| Compound | Functional | Remark | Result |
|---|---|---|---|
| β-Al0.5In0.25Ga1.25O3–β-Ga0.5Al1.5O3 heterointerface grown on β-Ga2O3(010) | an ML model of a dielectric-dependent hybrid with spin–orbit coupling | this method failed a lab check | CBO (β-Al1.5Ga0.5O3 relative to β-Al0.5In0.25Ga1.25O3) 1.24 eV |
| Pb0.5Ca0.5HfO3–KTaO3 heterointerface grown on PbSnO3(001) | an ML model of a dielectric-dependent hybrid with spin–orbit coupling | this method failed a lab check | CBO (KTaO3 relative to Ca0.5Pb0.5HfO3) -1.71 eV |
| Ba0.5Ca0.5HfO3/KTa0.5Sb0.5O3 on KTaO3(001) | an ML model of a dielectric-dependent hybrid with spin–orbit coupling | this method failed a lab check | CBO (KTa0.5Sb0.5O3 relative to Ba0.5Ca0.5HfO3) -1.15 eV |
| β-In0.5Ga1.5O3/β-Ga2O3 on β-Ga2O3(010) | an ML model of a dielectric-dependent hybrid with spin–orbit coupling | this method failed a lab check | CBO (β-Ga2O3 relative to β-In0.5Ga1.5O3) 0.50 eV |
| β-AlGaO3/β-Ga2O3 on β-Al0.5In0.5GaO3(001) | an ML model of a dielectric-dependent hybrid with spin–orbit coupling | this method failed a lab check | CBO (β-Ga2O3 relative to β-AlGaO3) -0.86 eV |
| β-AlGa0.75In0.25O3–β-AlGaO3 heterointerface grown on β-AlGaO3(010) | an ML model of a dielectric-dependent hybrid with spin–orbit coupling | this method failed a lab check | CBO (β-AlGaO3 relative to β-AlIn0.25Ga0.75O3) 0.56 eV |
| PbZrO3/LaGa0.75In0.25O3 on BiGa0.75In0.25O3(001) | an ML model of a dielectric-dependent hybrid with spin–orbit coupling | this method failed a lab check | CBO (LaGa0.75In0.25O3 relative to PbZrO3) 1.20 eV |
| β-Al0.25In0.25Ga1.5O3–β-In0.5Sc0.5GaO3 heterointerface grown on β-Ga2O3(−201) | an ML model of a dielectric-dependent hybrid with spin–orbit coupling | this method failed a lab check | CBO (β-Sc0.5In0.5GaO3 relative to β-Al0.25In0.25Ga1.5O3) 0.13 eV |
| BaSn0.25Hf0.75O3–PbTi0.75Sn0.25O3 heterointerface grown on BiSc0.75In0.25O3(001) | an ML model of a dielectric-dependent hybrid with spin–orbit coupling | this method failed a lab check | CBO (PbSn0.25Ti0.75O3 relative to BaHf0.75Sn0.25O3) -2.46 eV |
| PbGe0.25Hf0.75O3–NaTaO3 heterointerface grown on NaTaO3(001) | an ML model of a dielectric-dependent hybrid with spin–orbit coupling | this method failed a lab check | CBO (NaTaO3 relative to PbHf0.75Ge0.25O3) 0.22 eV |
| Pb0.5Sr0.5HfO3–KNbO3 heterointerface grown on LSAT(001) | an ML model of a dielectric-dependent hybrid with spin–orbit coupling | this method failed a lab check | CBO (KNbO3 relative to Sr0.5Pb0.5HfO3) -1.91 eV |
| SrSnO3/K0.5Ag0.5Ta0.25Nb0.75O3 on LSAT(001) | an ML model of a dielectric-dependent hybrid with spin–orbit coupling | this method failed a lab check | CBO (K0.5Ag0.5Ta0.25Nb0.75O3 relative to SrSnO3) -1.10 eV |